{"formula": "Ca2Ni2Ga", "sg": "Immm", "case": "(015) surface", "xc": "ML-RPBE", "adsorption energy of H by RPBE [eV]": -0.57}
{"formula": "Sc5Ti6TlN9", "sg": "Pm", "case": "(100) surface", "xc": "ML-RPBE", "adsorption energy of O by RPBE [eV]": -1.73}
{"formula": "ordered Zr₀.₅₆₂₅Ti₀.₄₃₇₅ (110) surface", "sg": "Pm3̄m", "xc": "ML-RPBE", "adsorption energy of C by RPBE [eV]": 0.09}
{"formula": "Ag₃TaTe₃Se (110) surface", "sg": "Pmn2₁", "xc": "an ML model of the study of adsorption in HSE06 (starting from r²SCAN+rVV10's structures)", "adsorption energy of O by HSE06 [eV]": 1.66}
{"formula": "Pt₆GeGa (001) surface", "sg": "P4/mmm", "xc": "ML-DFT-r2SCAN", "adsorption energy of H2O by r2SCAN [eV]": -0.48}
{"formula": "ZnCo₄Al (310) surface", "sg": "C2/m", "xc": "an ML model of the study of adsorption in HSE06+D4 (starting from r²SCAN's structures)", "adsorption energy of H by HSE06+D4 [eV]": -0.79}
{"formula": "Ba₃Si (110) surface", "sg": "I4̄2d", "xc": "an ML model of the study of adsorption in HSE06 (starting from r²SCAN's structures)", "adsorption energy of C by HSE06 [eV]": 2.82}
{"formula": "Ga4Al2O9", "sg": "C2/m", "case": "(100) surface", "xc": "ML-RPBE", "adsorption energy of H by RPBE [eV]": 1.49}
{"formula": "Fe₂Co₅Pt₅ (101) surface", "sg": "C2/m", "xc": "an ML model of the study of adsorption in HSE06+D4 (starting from r²SCAN's structures)", "adsorption energy of CO by HSE06+D4 [eV]": -1.81}
{"formula": "Cr6N5", "sg": "P-6m2", "case": "(0001) surface", "xc": "ML-DFT-r2SCAN", "adsorption energy of CO by r2SCAN [eV]": -1.90}
{"formula": "Fe₅Si (131) surface", "sg": "Cmmm", "xc": "an ML model of the study of adsorption in HSE06 (starting from r²SCAN's structures)", "adsorption energy of H by HSE06 [eV]": -0.92}
{"formula": "CaSi2", "sg": "R-3m", "case": "(10-14) surface", "xc": "an ML model of the study of adsorption in HSE06+D4 (starting from r²SCAN's structures)", "adsorption energy of H by HSE06+D4 [eV]": -0.66}
{"formula": "Ag5Pt4Ge2", "sg": "C2/m", "case": "(40-1) surface", "xc": "ML-DFT-r2SCAN", "adsorption energy of F by r2SCAN [eV]": -0.31}
{"formula": "Ti4Au4Ga3", "sg": "P-3m1", "case": "(20-21) surface", "xc": "ML-DFT-r2SCAN", "adsorption energy of F by r2SCAN [eV]": -2.16}
{"formula": "Dy2B4C", "sg": "Immm", "case": "(110) surface", "xc": "ML-RPBE", "adsorption energy of CH3 by RPBE [eV]": 0.00}
{"formula": "TiAg₅Hg (101) surface", "sg": "Pmma", "xc": "ML-BEEF-vdW, on RPBE's structures", "adsorption energy of O by BEEF-vdW [eV]": -1.38}
{"formula": "gallium sesquioxide (0001) surface", "sg": "R3̄c", "xc": "an ML model of the study of adsorption in HSE06+D4 (starting from r²SCAN's structures)", "adsorption energy of F by HSE06+D4 [eV]": 1.56}
{"formula": "Ni₂Al₃ (213) surface", "sg": "I4/mmm", "xc": "ML-RPBE", "adsorption energy of OH by RPBE [eV]": -0.98}
{"formula": "FeCu₄Mg₃ (001) surface", "sg": "P4/mmm", "xc": "ML-BEEF-vdW, on RPBE's structures", "adsorption energy of H by BEEF-vdW [eV]": -0.16}
{"formula": "ReRuOsB₆ (001) surface", "sg": "I4/mmm", "xc": "ML-RPBE", "adsorption energy of C by RPBE [eV]": 1.76}
{"formula": "Pd₅GeSe₂ (001) surface", "sg": "I4/mmm", "xc": "ML-RPBE", "adsorption energy of O by RPBE [eV]": 2.73}
{"formula": "Zr₅Ta₇Al₇In₄Cu₁₄ (100) surface", "sg": "P4̄m2", "xc": "an ML model of the study of adsorption in HSE06+D4 (starting from r²SCAN's structures)", "adsorption energy of O by HSE06+D4 [eV]": -2.70}
{"formula": "CuZnSn (331) surface", "sg": "F4̄3m", "xc": "ML-RPBE", "adsorption energy of O by RPBE [eV]": 0.62}
{"formula": "ScAg₃ (001) surface", "sg": "P2₁", "xc": "ML-DFT-r2SCAN", "adsorption energy of H by r2SCAN [eV]": -0.38}